Surrogate-model predictions

ML-predicted r2SCAN+rVV10 gives the cubic Rh(100)/cubic Fe(110) interface a work of separation of 5.25 J/m².
ML-predicted r2SCAN+rVV10 predicts that the orthorhombic V₂C(110)/cubic Pb(110) interface has a work of separation of 3.13 J/m².